Estimated by a model fitted to DFT

Task: estimate the ML-estimated r²SCAN+rVV10 result for a HfN(100) [Fm3̄m]/Cu₂SnTe₃(010) [Imm2] junction.
Answer: interfacial work of separation 1.18 J m⁻²

Q: What does ML-estimated r²SCAN+rVV10 give for P4/mmm TaRu(110) on P63/mmc ScTe(10-10)?
A: The interfacial work of separation is 1.66 J m⁻².

Q: What does ML-estimated r²SCAN+rVV10 give for a PrMg(110) [Pm3̄m]/ThRh₃(110) [Pm3̄m] junction?
A: The interfacial work of separation is 3.97 J m⁻².

Task: estimate the ML-estimated r²SCAN+rVV10 result for a Cr₂AlC(0001) [P6₃/mmc]/AgAlTe₂(101) [I4̄2d] junction (remark: this method failed a lab check: work of separation).
Answer: interfacial work of separation 2.34 J m⁻²

Task: estimate the ML-estimated r²SCAN+rVV10 result for a CrB(010) [Cmcm]/Sr₂Nb₂O₇(010) [Cmc2₁] junction (remark: this method failed a lab check: work of separation).
Answer: interfacial work of separation 1.74 J m⁻²

Task: estimate the ML-estimated r²SCAN+rVV10 result for a ZnF₂(101) [P4₂/mnm]/Rb₂Se(111) [Fm3̄m] junction.
Answer: interfacial work of separation 0.37 J m⁻²

Task: estimate the ML-estimated r²SCAN+rVV10 result for a ScAl₃(111) [Pm3̄m]/YZn(110) [Pm3̄m] junction.
Answer: interfacial work of separation 2.38 J m⁻²

Q: What does ML-estimated r²SCAN+rVV10 give for a ScTe(101̄3) [P6₃/mmc]/MgI₂(0001) [P3̄m1] junction (remark: this method failed a lab check: work of separation)?
A: The interfacial work of separation is 0.31 J m⁻².

Task: estimate the ML-estimated r²SCAN+rVV10 result for a FeSi(110) [P2₁3]/BiOI(001) [P4/nmm] junction.
Answer: interfacial work of separation 0.32 J m⁻²

Q: What does ML-estimated r²SCAN+rVV10 give for a SrTl(111) [Pm3̄m]/LaOCl(001) [P4/nmm] junction (remark: this method failed a lab check: work of separation)?
A: The interfacial work of separation is 0.42 J m⁻².

Q: What does ML-estimated r²SCAN+rVV10 give for a Li(110) [Im3̄m]/ScVO₄(110) [I4₁/amd] junction (remark: this method failed a lab check: work of separation)?
A: The interfacial work of separation is 1.7 J m⁻².

Task: estimate the ML-estimated r²SCAN+rVV10 result for a PtIn₂(111) [Fm3̄m]/Fe₄N(100) [Pm3̄m] junction.
Answer: interfacial work of separation 2.68 J m⁻²

Task: estimate the ML-estimated r²SCAN+rVV10 result for a Cu₃Sn(001) [Pmmn]/AgGaSe₂(110) [I4̄2d] junction (remark: this method failed a lab check: work of separation).
Answer: interfacial work of separation 0.94 J m⁻²

Task: estimate the ML-estimated r²SCAN+rVV10 result for a PbTiO₃(110) [Pm3̄m]/ZnS(110) [F4̄3m] junction.
Answer: interfacial work of separation 1.33 J m⁻²

Task: estimate the ML-estimated r²SCAN+rVV10 result for a Rh₂P(110) [Fm3̄m]/SrAgP(101̄0) [P6₃/mmc] junction (remark: this method failed a lab check: work of separation).
Answer: interfacial work of separation 1.55 J m⁻²

Task: estimate the ML-estimated r²SCAN+rVV10 result for a Bi₂TeO₅(100) [Aem2]/RuP₂(010) [Pnnm] junction.
Answer: interfacial work of separation 0.72 J m⁻²

Task: estimate the ML-estimated r²SCAN+rVV10 result for P4/mmm MnAl(001) on I4/mcm Zr2Si(211).
Answer: interfacial work of separation 3.57 J m⁻²

Task: estimate the ML-estimated r²SCAN+rVV10 result for a Cu₂SnTe₃(010) [Imm2]/TaN(100) [Fm3̄m] junction.
Answer: interfacial work of separation 0.96 J m⁻²

Task: estimate the ML-estimated r²SCAN+rVV10 result for Pm-3m TmTl(111) on P-31c Ti6O(10-10).
Answer: interfacial work of separation 3.04 J m⁻²

Task: estimate the ML-estimated r²SCAN+rVV10 result for a Zr₃AlN(010) [Cmcm]/BeF₂(101̄1) [P3₁21] junction (remark: this method failed a lab check: work of separation).
Answer: interfacial work of separation 1.29 J m⁻²

Task: estimate the ML-estimated r²SCAN+rVV10 result for I41md NbAs(103) on P-3m1 Ag2F(01-11).
Answer: interfacial work of separation 1.38 J m⁻²

Q: What does ML-estimated r²SCAN+rVV10 give for Pm-3m MgPd(110) on Fm-3m Li2Te(111) (remark: this method failed a lab check: work of separation)?
A: The interfacial work of separation is 0.68 J m⁻².

Task: estimate the ML-estimated r²SCAN+rVV10 result for a Pd₄Se(001) [P4̄2₁c]/ZnGeAs₂(100) [I4̄2d] junction (remark: this method failed a lab check: work of separation).
Answer: interfacial work of separation 2.53 J m⁻²

Q: What does ML-estimated r²SCAN+rVV10 give for a Tl(101̄0) [P6₃/mmc]/LaGa₂(0001) [P6/mmm] junction?
A: The interfacial work of separation is 1.61 J m⁻².

Task: estimate the ML-estimated r²SCAN+rVV10 result for a Cu₂CdGeTe₄(001) [I4̄2m]/PbS(100) [Fm3̄m] junction.
Answer: interfacial work of separation 0.54 J m⁻²

Task: estimate the ML-estimated r²SCAN+rVV10 result for P4/mmm Ba2Nb5O9(001) on Fm-3m LaSb(100).
Answer: interfacial work of separation 0.81 J m⁻²

Q: What does ML-estimated r²SCAN+rVV10 give for Pm-3n Mo3Si(100) on Pnma Ca2Sn(100) (remark: this method failed a lab check: work of separation)?
A: The interfacial work of separation is 2.09 J m⁻².

Q: What does ML-estimated r²SCAN+rVV10 give for Fm-3m NaI(100) on Pm-3m KZnF3(100)?
A: The interfacial work of separation is 0.44 J m⁻².

Q: What does ML-estimated r²SCAN+rVV10 give for a TaSi₂(0001) [P6₄22]/Tm₂O₂S(0001) [P3̄m1] junction (remark: this method failed a lab check: work of separation)?
A: The interfacial work of separation is 1.77 J m⁻².

Q: What does ML-estimated r²SCAN+rVV10 give for a HfSi₂(010) [Cmcm]/SrZn₂P₂(0001) [P3̄m1] junction (remark: this method failed a lab check: work of separation)?
A: The interfacial work of separation is 2.29 J m⁻².

Q: What does ML-estimated r²SCAN+rVV10 give for a BiGaO₃(100) [Pcca]/TiO₂(101) [I4₁/amd] junction?
A: The interfacial work of separation is 1.15 J m⁻².

Task: estimate the ML-estimated r²SCAN+rVV10 result for Ti-terminated tetragonal perovskite-structured PbTiO₃(100) covered by Os(0001) (remark: this method failed a lab check: a work of adhesion's change between two substrates).
Answer: interfacial work of separation 2.03 J m⁻²